ML-r2SCAN predicts that WCrPd2Fe2Zr2 in P-4m2, no. 115 has a volume of 16 Å³/atom.

ML-r2SCAN gives Ca4InAgPd4 in C2/m a Debye temperature of 223 K.